Neural-network predictions for possibly hypothetical materials.

| compound | space group | functional | second-order elastic constant C11 [GPa] |
|---|---|---|---|
| Au2Pt8Pd12Bi3Mg20 | No. 123 | ML-DFT-r2SCAN | 155 |
| ytterbium silicide Yb2Si5 | No. 225 | ML-DFT-r2SCAN | 143 |
| SrCaZnSbAs | Cmc21 | ML-r2SCAN+rVV10 and r2SCAN | 105 |
| strontium iridium germanide Sr2Ir7Ge12 | No. 174 | ML-DFT-r2SCAN | 239 |